ML estimates for real and hypothetical materials (not simulated directly):

Crystal & Space group & System & Functional & Remark & Result \\
\hline
Hf3Zr3RhBi2 & P-62m & (0001) surface & ML-BEEF-vdW, on RPBE's structures & - & ΔE$_{ads}$ of H* (DFT, BEEF-vdW) -1.19 eV \\
Li$_2$CuVSe$_4$ & #111 & - & ML-r²SCAN & - & estimated band gap 1.21 eV \\
Y2Mo2AsN3 & P-4m2 & (001) surface & ML-GGA-PBEsol & - & WF 3.95 eV \\
BaC$_6$Rb & #187 & - & ML-r²SCAN & - & bulk resistivity at room temperature 12.0 micro-ohm cm \\
BeSe(110) (F-43m) on WS$_2$(0001) (P6$_3$/mmc) & - & - & ML-r²SCAN+rVV10 with HSE06 band edges & - & valence-band offset (BeSe minus WS$_2$) -0.97 eV \\
Ga–Sn–Mg–O glass (18 at.% Ga, 15.8 at.% Sn, 3.8 at.% Mg and 62.4 at.% O) & - & - & ML-r²SCAN & a learned potential made the glass & ε$_s$ 13.0 \\
Mn & Pm-3n & dilute W solute & ML-r²SCAN & - & solution energy referenced to the solute's elemental chemical potential 0.59 eV \\
amorphous La62Co38 oxide & - & - & ML-r²SCAN with HSE06's shift & a learned potential made the glass; this method failed a lab check & estimated band gap energy by the Tauc method 4.08 eV \\